These calculated values have been blurred a little, so none is exact.

The approximate HSE06 data give the binding energy of the complex for neutral pair from neutral constituents (positive means attraction) for Ge on Si's site next to interstitial H in alpha-quartz SiO2 (P3221) as about 1.14 eV.
Within approximate HSE06, the binding energy of the complex for neutral pair from neutral constituents (positive means attraction) for the (Na_Mg + Ga_Mg) complex in rock-salt MgO comes to about 6.0 eV.
We consider the (Li_i + v_Si) complex in diamond cubic Si (remark: the atom fills the vacancy), for which the approximate HSE06 binding energy of the complex for neutral pair from neutral constituents (positive means attraction) is about 1.70 eV.
As for the (Zr_Al + La_Al) complex in alpha-Al2O3 (R-3c), the binding energy of the complex for neutral pair from neutral constituents (positive means attraction) with approximate HSE06 comes out at 0.8 eV.
For the binding energy of the complex for neutral pair from neutral constituents (positive means attraction) of the (Zn_Ga + Sn_Ga) complex in wurtzite GaN, approximate HSE06 yields about 3.18 eV.
Next is the (v_O + v_O) complex in monoclinic Ga2O3, where approximate HSE06 puts the binding energy of the complex for neutral pair from neutral constituents (positive means attraction) at 0.40 eV.
In the case of the (H_i + Te_Sb) complex in zinc-blende GaSb (F-43m) (remark: the host may rearrange around Te_Sb–H_i(0)), the binding energy of the complex for neutral pair from neutral constituents (positive means attraction) from approximate HSE06 is 1.26 eV.
Turning to the (Cu_i + N_O) complex in monoclinic HfO2 (P21/c), the approximate HSE06 binding energy of the complex for neutral pair from neutral constituents (positive means attraction) amounts to about 4.41 eV.
The approximate HSE06 data give the binding energy of the complex for neutral pair from neutral constituents (positive means attraction) for the (Sn_In + Si_In) complex in zinc-blende InP as about -0.37 eV.
